Properties predicted by machine learning (not simulated directly):

Calculations on orthorhombic LaIn2GaSi (Imm2, #44) with ML-r2SCAN yield a Θ_D of 215 K.

Calculations on SrAgCu4 (Cmcm) with ML-r2SCAN yield a universal anisotropic index of 0.62.

With ML-r2SCAN, we obtain for Ba2CdB6O12 (R-3) a F_vib including zero-point energy at 200 K of 94.7 meV/atom.

With ML-r2SCAN, we obtain for Y4Zn2Sn5 (C2/m) a formation energy with SOC of -0.64 eV atom⁻¹.

With ML-r2SCAN, we obtain for orthorhombic CuFeCo2 (Imm2, #44) a cohesion energy of 4.49 eV atom⁻¹.

With ML-r2SCAN, we obtain for orthorhombic La2Zn (Pnma, #62) a product of resistivity and mean free path of 35.2 ×10⁻¹⁶ Ω m².

Calculations on monoclinic HfBr4 (hafnium(IV) bromide) (P2/c, #13) with ML-r2SCAN yield an estimated minimum direct energy gap of 3.52 eV.

With ML-r2SCAN, we obtain for monoclinic Ca4RhIr (C2/c, #15) a Poisson's ratio of 0.315.

Calculations on tetragonal W2Ga5 (P4/mbm, #127) with ML-r2SCAN yield an ε_2^inter(3 eV) of 15.3.

With ML-r²SCAN+U, we obtain for CaMoSb2Se7 (P-1) a F_vib including zero-point energy at 298 K of -41 meV/atom.

With ML-r2SCAN, we obtain for monoclinic Zr2V2C3(001) surface (C2/m, #12) a directionally averaged tensile surface stress of 1.41 N/m.

Calculations on orthorhombic Sc6RhAu5 (Cmmm, #65) with ML-r2SCAN yield a Re ε_r at 633 nm wavelength of -3.2.

With ML-r2SCAN, we obtain for tetragonal Cu2Ge (P4/nmm, #129) a 550 nm reflectance of 61.0 %.

With ML-r2SCAN, we obtain for Sr4InTaO8 (Cmmm) an electron effective mass along c of 0.49 m_0.

With ML-r²SCAN shifted to the HSE06 gap, we obtain for Ba4RaAu2O8 (I4/mmm) an ideal solar conversion efficiency of a 0.5 micron thick PV cell without phonon-assisted absorption of 1.6 %.

With ML-r²SCAN+rVV10, we obtain for monoclinic K2U2SnSe6 (C2/m, #12) a total magnetic moment per atom of 0.346 Bohr magnetons per atom.

With ML-r²SCAN+rVV10 shifted to the HSE06 gap, we obtain for triclinic C18H20N2GaO4 (P-1, #2) a n(589 nm) of 1.86.

Calculations on tetragonal InFe2Al4 (I4/mmm, #139) with ML-revTPSS yield a largest atomic magnetic moment of 1.58 μ_B.

Calculations on a neutral P vacancy in CdSc4P3 (P63/mmc) with ML-r2SCAN yield a vacancy-induced change in total magnetic moment of 0.002 μ_B.

Calculations on Al4GeO8 (C2/m) with ML-r2SCAN yield a total infrared absorption intensity of 9570 km/mol.

With ML-r²SCAN+rVV10 shifted to the HSE06 gap, we obtain for triclinic SbI3Br2Cl6 (P-1, #2) a n(589 nm) of 2.43.

With ML-r2SCAN, we obtain for Ba6IrRuAu2 (R3) a SOC-corrected cohesive energy of 3.47 eV atom⁻¹.

Calculations on orthorhombic Ir2RhZn (Pmma, #51) with ML-r2SCAN yield an unscreened Drude plasma energy of 6.26 eV.

With ML-HSE06, we obtain for BPON2 (Cc) an electronic polarizability α_e of 4.97 Å³ per formula unit.